Output of a DFT surrogate for known or invented materials

We ran ML-RPBE on the Ir₃O₇(001) surface (space group P4₂/mnm) and found that its adsorption energy of C by RPBE is 2.6 eV.

When Sr₆Zn₃In₂Si₂Ni₃ (space group Im3̄m) is calculated with ML-r2SCAN, the plasma frequency is 2.6 eV.

We ran ML-r2SCAN on GeBiPAu2 (space group P-1) and found that its predicted band gap is 0.0 eV.

We ran ML-r²SCAN+rVV10 with HSE06 band edges on cubic barium zirconate (110)/cubic barium oxide (100) and found that its valence offset (film less substrate) is -1.6 eV.

When paired Mg-on-V and V-on-Mg antisites in VMg₃ (space group Pmmn) (charge: 0) is calculated with ML-r2SCAN, the energy to exchange two nearby atoms is 0.5 eV.

We ran ML-r²SCAN+rVV10 on the Ca₃Se₂O(011̄4) surface (space group P3m1) and found that its surface energy is 0.7 J/m2.

We ran ML-r²SCAN with HSE06 band edges on YPd3 on Ge(110) (remark: this method failed a lab check) and found that its electron barrier is 0.6 eV.

We ran ML-r²SCAN+rVV10 on paired Bi-on-Sn and Sn-on-Bi antisites in Bi₃SnSb₄ (space group Pm3̄m) (charge: 0) and found that its energy to exchange two nearby atoms is 0.0 eV.

When Al₅SiO₂N₅ (space group P6₃mc) is calculated with ML-r2SCAN, the hole mass is 1.9 m_e.

When La₃Sc₄BC₇ (space group P6̄) is calculated with ML-r2SCAN, the phonon-limited resistivity at 300 K is 97 μΩ cm.

We ran ML-r2SCAN on CuAgAu4Fe2 (space group R-3m) and found that its predicted band gap is 0.0 eV.

When Gd2Mg2O5 (space group P-3m1) is calculated with ML-r2SCAN (remark: without LO-TO splitting), the top optical phonon is 638 cm-1.

When the Pd₂MnPb(331) surface (space group Fm3̄m) is calculated with ML-RPBE, the work function is 4.1 eV.

When a film of Hf₄CuSi₄ on indium arsenide (001) is calculated with ML-r2SCAN, the interface energy is 0.5 J/m².

We ran an ML model of a learned potential on amorphous germanium-silicon-phosphorus-selenium (21 at.% Ge, 15 at.% Si, 7 at.% P and 57 at.% Se) and found that its density is 3.8 g/cm³.

When amorphous Hf₂₇.₃Y₄.₅La₂.₈O₆₅.₅ is calculated with ML-r²SCAN with HSE06's shift (remark: a learned potential made the glass; this method failed a lab check), the predicted Tauc gap is 5.5 eV.

When a two-layer MoAg₂S₄ slab is calculated with ML-r²SCAN+rVV10 (remark: this method failed a lab check), the work of separation is 0.25 J/m².

We ran ML-HSE06 with spin–orbit coupling on the interface of aluminum arsenide with In₀.₄₃₇₅Al₀.₅₆₂₅As₀.₅P₀.₅ grown on GaAs(001) (remark: this method failed a lab check) and found that its electron barrier from the first layer into the second is 0.1 eV.

When a neutral oxygen vacancy (V_O) in Ba₂CdBi₆B₂O₁₅ (space group C2/c) (O-rich chemical potentials) is calculated with ML-r2SCAN, the defect formation energy is 3.2 eV.

We ran ML-r²SCAN+rVV10 on Fm-3m PbS(110) on C2/c SnNb2O6(001) (remark: this method failed a lab check) and found that its work of separation is 0.6 J/m².

When the interface of Al₀.₃₁₂₅In₀.₆₈₇₅P with In₀.₁₈₇₅Al₀.₀₆₂₅Ga₀.₇₅As grown on GaAs(001) is calculated with ML-HSE06 with spin–orbit coupling (remark: this method failed a lab check), the hole barrier from the first layer into the second is -0.6 eV.

We ran ML-r2SCAN on PbSn(GeS₃)₂ (space group R3̄) (remark: without LO-TO splitting) and found that its top optical phonon is 396 cm-1.

We ran ML-r²SCAN+rVV10 with HSE06 band edges on an oxygen-for-tellurium substitution (O_Te) in ZnGa₂Te₄ (space group I4̄) (in the growth limit that most favours this defect) (remark: further charges may be stable) and found that its formation energy with Fermi level in mid gap is 1.6 eV.

We ran ML-r2SCAN on HfFe₄As₂ (space group P4₂/mnm) and found that its shear modulus is 45 GPa.